# Surrogate-model predictions for real and hypothetical materials

Pm-3m FeNi3 (111) grown on Cmc2_1 bismuth metasilicate (100)
functional: ML-r²SCAN+rVV10
remark: this method failed a lab check
work of separation: 1.90 J/m^2

interface of GaAs1−xSbx (x = 0.625) with CdS1−xSex (x = 0.4375), (001) orientation, at the in-plane lattice constant of InP
functional: ML-HSE06+SOC
remark: this method failed a lab check
ΔEc (CdS0.5625Se0.4375 relative to GaAs0.375Sb0.625): -0.53 eV

K2Pd(NO2)2Cl2 (Cmce)
functional: ML-r2SCAN meta-GGA
estimated energy gap: 1.86 eV

GaSnI3 (R-3)
functional: ML-r²SCAN+rVV10
shear modulus μ: 5.4 GPa

W3B2C2 (P6_3/mmc)
functional: ML-r2SCAN meta-GGA
bulk modulus B0: 367 GPa

amorphous B–Ba–Al–O–N (31.8 at.% B, 6 at.% Ba, 5.2 at.% Al, 47.9 at.% O and 9.1 at.% N)
functional: ML-r²SCAN+rVV10
remark: a learned potential made the glass
density: 2.88 g/cm^3

Ca2Ga2GeO7 (P-42_1m)
functional: ML-r2SCAN meta-GGA
shear modulus μ: 36.7 GPa

La2In5Bi5 (C2/m)
functional: ML-r²SCAN+rVV10
unscreened plasma frequency: 3.43 eV

In3Pt2Sn (Cmmm)
functional: ML-r2SCAN meta-GGA
E_f: -0.44 eV atom⁻¹

TlBaPSe4 (P2_1/m)
functional: ML-r²SCAN and r²SCAN+rVV10
ion-clamped dielectric constant: 6.20

MgV8(BiO4)12 (P1)
functional: ML-r²SCAN+U
hole effective mass: 8.9 m_e

BePb2O5 (Imm2)
functional: ML-r2SCAN meta-GGA
E_f: -1.33 eV atom⁻¹

amorphous AlGeSbSe (atomic ratio Al:Ge:Sb:Se = 18:10:33:39)
functional: an ML model of a learned potential
density: 4.84 g/cm^3

Co3H (P6_3/mmc)
functional: ML-r2SCAN meta-GGA
bulk modulus B0: 222 GPa

Tl2Ge2O7 (P4_32_12)
functional: an ML model of an optimally tuned hybrid with spin-orbit coupling
estimated energy gap: 2.40 eV

scandium trialuminide (111) in contact with tetragonal zirconia-structured zirconia (001)
functional: ML-r²SCAN+rVV10
remark: this method failed a lab check
work of separation: 1.39 J/m^2

K2ZnTiO4 (F-43m)
functional: ML-r2SCAN meta-GGA
electronic dielectric permittivity εel (r2SCAN meta-GGA): 3.05

amorphous Si19.4Mg9.2Ta6.7O64.7
functional: ML-r2SCAN meta-GGA
remark: a learned potential made the glass
static relative permittivity εr: 7.28

Hf(SO4)2 (Pnma)
functional: ML-HSE06 hybrid DFT
ion-clamped dielectric constant: 2.88

NiV2S4 (P-43m), neutral V vacancy, V-rich
functional: ML-r2SCAN meta-GGA
defect formation energy: 3.91 eV

SrIrIn4 (Pmma)
functional: ML-r2SCAN meta-GGA
estimated energy gap: 0.00 eV

NiGe2F6 (Pa-3)
functional: ML-HSE06 hybrid DFT
estimated energy gap: 5.46 eV

Ti2PTe2 bilayer
functional: ML-r²SCAN+rVV10
remark: this method failed a lab check
work of separation: 0.371 J/m^2

Rh4Pt2Be5 (Cmmm)
functional: ML-r2SCAN meta-GGA
estimated energy gap: 0.00 eV

P6_3/mmc molybdenum disulfide (0001) covered by P4mm barium titanate (100), fit 2
functional: ML-r²SCAN+rVV10 with HSE06 band edges
ΔEv (BaTiO3 relative to MoS2): -1.21 eV

interface of β-Ga2O3 with β-Al0.75In0.5Ga0.75O3, (001) orientation, at the in-plane lattice constant of β-Al1.25Ga0.75O3
functional: an ML model of a dielectric-dependent hybrid+SOC
remark: this method failed a lab check
ΔEv (β-Ga2O3 relative to β-Al0.75In0.5Ga0.75O3): -0.22 eV

amorphous TiBH (atomic ratio Ti:B:H = 15:78:7, density 2.523 g/cm³)
functional: ML-r²SCAN+rVV10
remark: a learned potential made the glass
Young's modulus E: 347 GPa

AlIn2Pt4 (Pnma)
functional: ML-r2SCAN meta-GGA
E_f: -0.69 eV atom⁻¹

C16H13BrO2 (P4)
functional: ML-r2SCAN meta-GGA
electronic dielectric permittivity εel (r2SCAN meta-GGA): 2.97

CuAg5Au2 (Pbam)
functional: ML-r2SCAN meta-GGA
estimated energy gap: 0.00 eV

Ba3GdScS6 (R-3c), (10-11) surface, from the bulk band edges
functional: ML-HSE06 hybrid DFT
ionisation energy: 5.68 eV

Au7NiF12 (R-3)
functional: ML-r²SCAN+U
remark: without LO-TO splitting
highest Γ-point phonon frequency: 493 1/cm